Neural-network predictions for materials that may not exist.

Calculations on the (110) face of AlVCu₂ (Fm3̄m, no. 225) with an ML model of the study of adsorption in HSE06+D4 (starting from r2SCAN's structures) yield an energy of adsorption of carbon from D4-corrected HSE06 of 1.56 eV. With an ML model of the study of adsorption in HSE06 (starting from r2SCAN's structures), we obtain for the (111̄) face of nickel pyrovanadate (Ni₂V₂O₇) (C2/c, no. 15) an Ead of O using HSE06 of 3.54 eV. With an ML model of the study of adsorption in HSE06+D4 (starting from r2SCAN's structures), we obtain for the (110) surface of La2YZrO (P4/mmm) an energy of adsorption of hydrogen from D4-corrected HSE06 of -1.10 eV. With ML-r2SCAN, we obtain for the (010) surface of Ti2Si3As (Cmcm) a sulfur adsorption energy calculated with the r²SCAN functional of -0.54 eV. With ML-r2SCAN, we obtain for the (0001) face of hexagonal samarium oxide (P3̄m1, no. 164) a fluorine adsorption energy calculated with the r²SCAN functional of 0.97 eV. Calculations on the (0001) face of CuMo₂C₂ (P6̄, no. 174) with ML-BEEF-vdW, on RPBE's structures yield a ΔE_CO* (BEEF-vdW) of -1.39 eV. With an ML model of the study of adsorption in HSE06+D4 (starting from r2SCAN's structures), we obtain for the (010) face of NiCuCa (Cmcm, no. 63) an energy of adsorption of oxygen from D4-corrected HSE06 of -1.43 eV. Calculations on the (112) face of Au₂Pd₅Ta (I4/mmm, no. 139) with ML-r2SCAN yield a chlorine adsorption energy calculated with the r²SCAN functional of -1.93 eV. Calculations on the (111) face of Pd₃Ga (Pm3̄m, no. 221) with an ML model of the study of adsorption in HSE06 (starting from r2SCAN's structures) yield an Ead of S using HSE06 of -1.18 eV. With an ML model of the study of adsorption in HSE06+D4 (starting from r2SCAN's structures), we obtain for the (110) surface of Cr2V4Se9 (C2/c) an energy of adsorption of sulfur from D4-corrected HSE06 of -0.43 eV. Calculations on the (111) face of Hf₃ScC (Pm3̄m, no. 221) with ML-BEEF-vdW, on RPBE's structures yield a H adsorption energy (BEEF-vdW) of -1.08 eV. Calculations on the (001) face of Sn₃PdY₃ (C2/m, no. 12) with ML-RPBE yield a RPBE adsorption energy of O of -1.42 eV. With ML-RPBE, we obtain for the (001) face of Ni₄Co₃ (I4/mmm, no. 139) an OH adsorption energy (RPBE) of 0.00 eV. With ML-RPBE, we obtain for the (10-13) surface of CaLa2Cr3Ni2 (P-3m1) a CO adsorption energy (RPBE) of -1.91 eV. With an ML model of the study of adsorption in HSE06 (starting from r2SCAN's structures), we obtain for the (110) face of DyB₂C₂ (P4/mbm, no. 127) an Ead of H using HSE06 of -1.03 eV. With ML-RPBE, we obtain for the (110) face of HfAs (Fm3̄m, no. 225) a RPBE adsorption energy of C of 2.25 eV. Calculations on the (0001) face of In₄Zn₂Y₃Ge₂ (P3̄m1, no. 164) with ML-r2SCAN yield a hydrogen adsorption energy calculated with the r²SCAN functional of 0.07 eV. Calculations on the (101̄1) face of WC-type tantalum arsenide with ML-RPBE yield a RPBE adsorption energy of N of -1.38 eV. With an ML model of the study of adsorption in HSE06 (starting from r2SCAN's structures), we obtain for the (001) surface of Ni7Lu3O2 (Cmmm) an Ead of S using HSE06 of -2.26 eV. Calculations on the (100) surface of ScTi15O32 (I-4m2) with ML-RPBE yield a COOH adsorption energy (RPBE) of -0.51 eV. Calculations on the (131̄) face of Ti₂NbN (C2/m, no. 12) with ML-RPBE yield a RPBE adsorption energy of N of -2.90 eV. With ML-r2SCAN, we obtain for the (112) face of NiLaSi (I4₁md, no. 109) a hydrogen adsorption energy calculated with the r²SCAN functional of -0.85 eV. With ML-RPBE, we obtain for the (112̄0) face of Cu₃Sr (P6₃/mmc, no. 194) a RPBE adsorption energy of N of 0.13 eV. Calculations on the (111) face of Hf₄Pt₄Na (I422, no. 97) with ML-RPBE yield a CH₃ adsorption energy (RPBE) of 0.19 eV. Calculations on the (010) face of Cu₅Ca₅P₆ (Aea2, no. 41) with an ML model of the study of adsorption in HSE06+D4 (starting from r2SCAN+rVV10's structures) yield an E_ads of CO (HSE06+D4) of -1.09 eV. With ML-RPBE, we obtain for the (101̄4) face of Pr₂SrO₄ (R3̄m, no. 166) a RPBE adsorption energy of C of 4.54 eV. With ML-RPBE, we obtain for the (001) face of La₃PTe₃ (P2₁/m, no. 11) an OH adsorption energy (RPBE) of 0.17 eV. Calculations on the (221) face of ThPd₆TmS₈ (Pm3̄, no. 200) with ML-RPBE yield a RPBE adsorption energy of O of 0.32 eV. With ML-RPBE, we obtain for the (001) face of SnNi₂Te₂S (P2₁, no. 4) a RPBE adsorption energy of H of 0.20 eV. Calculations on the (101) surface of V2WCr2Zn4 (C2/m) with ML-RPBE yield a RPBE adsorption energy of S of -2.45 eV. With ML-r2SCAN, we obtain for the (110) face of Cd₈Co₅ (I4̄3m, no. 217) a hydrogen adsorption energy calculated with the r²SCAN functional of -0.34 eV. Calculations on the (110) face of PbAlN₂ (P4/mmm, no. 123) with ML-r2SCAN yield a r2SCAN-calculated adsorption energy E_ads for CO of -0.98 eV.